ML-DFT-r2SCAN gives TiRh5 [Cmmm, orthorhombic] a C11 of 393 GPa.
ML-r2SCAN+rVV10 predicts that Zr7Ti2H18C7Br8N2 [I4/m, tetragonal] has a C11 of 67 GPa.
ML-DFT-r2SCAN gives PrW2Ge2 [I4/mmm, tetragonal] a C11 of 234 GPa.
ML-r2SCAN+rVV10 predicts that TaS5 [P21/m, monoclinic] has a C11 of 70 GPa.
ML-DFT-r2SCAN predicts that Ba4Be3Cu3Ni5Au [Pmm2, orthorhombic] has a C11 of 98 GPa.
ML-DFT-r2SCAN gives Pd2Pt2GaAl3 [C2/m, monoclinic] a C11 of 261 GPa.
ML-DFT-r2SCAN gives La4RuPtAu2 [P2/m, monoclinic] a C11 of 92 GPa.
ML-DFT-r2SCAN gives La2PdBe2 [C2/m] a C11 of 71 GPa.